Surrogate-model predictions

## HfMo$_2$(110) grown on LuIr$_2$(110)
surrogate r²SCAN+rVV10 results
work of separation: 6.3 J/m²

## Li$_3$Sb(111) grown on MgBr$_2$(0001)
surrogate r²SCAN+rVV10 results
work of separation: 0.3 J/m²